Fr2RbCrH6 in No. 164 by ML-r2SCAN -> ΔE to next CB (same spin) 0.2 eV
F-43m GaAs(110) on C2/m MgMoO4(110) by ML-r²SCAN+rVV10 with HSE06 band edges -> barrier height for electrons going from MgMoO4 to GaAs -0.3 eV
BaGeZn2In in No. 44 by ML-r2SCAN -> volume-normalised absorption cross-section of a small spherical particle in water over 400–700 nm 12 μm²/μm³
Sr2As4Se3S5 in No. 8, at 300 K by ML-r2SCAN -> 4ph percentage of the scattering rate of heat-carrying modes 16
Fe5Mo3O15 in No. 36 by ML-r²SCAN+U shifted to the HSE06 gap -> n_c(589 nm) 2.4
Pm-3n V3Si(100)/P-3m1 Hf2N2S(01-11) interface by ML-r²SCAN+rVV10 -> shortest distance across the interface 1.9 angstrom
Mo4Zn3Co in No. 47 by ML-r2SCAN -> percentage of solar radiation absorbed by an opaque slab 37 %
V2WB6 in No. 191 by ML-r2SCAN -> calculated density 8.0 g/cm³
VNb2Rb in Fm-3m by ML-r2SCAN -> R(650 nm) 53 %
HfMg(PO4)2 in No. 12 by ML-r²SCAN+U -> C66 56 GPa
Sc2Co3Au in No. 194 by ML-r2SCAN -> E_coh per atom 4.7 eV atom⁻¹
CsTbS2 in R-3m by ML-r²SCAN+rVV10 and r²SCAN -> ⟨ħω_LO⟩ 33 meV
Mo3TaIr12 in No. 123 by ML-r2SCAN -> R(633 nm) 65 %
CuIrO4 in I41md by ML-r2SCAN -> Debye characteristic temperature 474 K
trizinc bis(orthophosphate) in No. 2 by ML-HSE06 -> electronic part of the polarisability (α_el) 14 Å³ per formula unit
FrAs4O6At in No. 191 by ML-r2SCAN -> mean sound velocity v_m 2.2 km s⁻¹
LaAl2N3 in Cmc21 by ML-r2SCAN -> maximum k_t² 2.9 %
cupric chloride in No. 14 by ML-r²SCAN+rVV10 and r²SCAN -> frequency ω of the strongest infrared-active mode 273 cm⁻¹
Lu6WO12 in No. 148 by ML-r2SCAN -> width of the widest forbidden frequency range between phonon bands 65 cm⁻¹
BeZnTe2 in P3m1 by ML-r²SCAN+rVV10 and r²SCAN -> valence-band Fröhlich constant 0.4
melt-quenched amorphous B2O3-Ta2O5-TiO2 (19.3 mol% Ta2O5 and 16.5 mol% TiO2, balance B2O3) by ML-r²SCAN+rVV10 (remark: a learned potential made the glass) -> ⟨CN_cation⟩ 3.9
HfNi2Sc4 in No. 71 by ML-r2SCAN -> mean sound velocity v_m 2.8 km s⁻¹
Y6MgGe in No. 123 by ML-r2SCAN -> real permittivity ε′ at 633 nm -4
Tl3FeI5 in No. 11 by ML-r²SCAN+U+rVV10 -> lowest energy among non-FM spin configurations, referenced to FM -3 meV per magnetic atom